compound, space group, system, functional, remark, formation energy with Fermi level in mid gap [eV]
monoclinic Al4CaO7, "C2/c, monoclinic", "Mg dopant on an Al site, in the growth that favours it most", ML-r²SCAN with HSE06 band edges, further charges may be stable, 0.66
orthorhombic Al2Ge2S7, "Pmn2_1, orthorhombic", "F dopant on a S site, in the growth that favours it most", ML-r²SCAN+rVV10 with HSE06 band edges, further charges may be stable, 1.34
rhombohedral TiAs3O6, "R-3, rhombohedral", "As-site vacancy, in the growth that favours it most", ML-r²SCAN with HSE06 band edges, further charges may be stable, 1.60
monoclinic CuAgSb2S4, "P2_1/m, monoclinic", "Sb-on-Cu antisite, in the growth that favours it most", ML-r²SCAN with HSE06 band edges, further charges may be stable, 1.56